A fitted model's guesses for materials that may not exist

ZrNi₂Si₂ (P4/nmm) | ML-r2SCAN meta-GGA | predicted band-gap energy (incl. SOC) 0.0 eV
La2MgSc10Ag (P4/mmm) | ML-r2SCAN meta-GGA | optical reflectivity R at 550 nm 57 %
Ba₃FeTaO₇ (I4mm) | ML-r2SCAN+U and HSE06 | maximum e31,f 0.8 C/m²
(101̄0)-oriented ScPdSbO₆ surface (P3̄1c), from the bulk band edges | ML-HSE06 hybrid DFT | EA 4.7 eV